Values estimated by a neural network for real and hypothetical materials:

ML-hybrid DFT (HSE06) predicts that N on O's site in YCuOSe [P4/nmm] (remark: further charges may be stable) has an acceptor level (0/−1) above Ev of 0.00 eV.